Estimates for ideal, clean interfaces

With ML-estimated r2SCAN+rVV10, we obtain for ZrB12(111) deposited on CdTe(110) (remark: this method failed a lab check: work of separation) a work of separation of 0.9 J/m². Calculations on MgPd(111) deposited on hexagonal GaN(11-20) with ML-estimated r2SCAN+rVV10 (remark: this method failed a lab check: work of separation) yield a work of separation of 2 J/m². Calculations on ZrIr3(110) deposited on Sr3Ti2O7(001) with ML-estimated r2SCAN+rVV10 (remark: this method failed a lab check: work of separation) yield a work of separation of 2 J/m². Calculations on PtCoO2(0001) deposited on CaZn2As2(10-11) with ML-estimated r2SCAN+rVV10 (remark: this method failed a lab check: work of separation) yield a work of separation of 3.1 J/m². Calculations on ZnCl2(100) deposited on BeSe(111)A with ML-estimated r2SCAN+rVV10 yield a work of separation of 1.3 J/m². Calculations on Ru7B3(0001) deposited on YGa2(0001) with ML-estimated r2SCAN+rVV10 yield a work of separation of 3.9 J/m².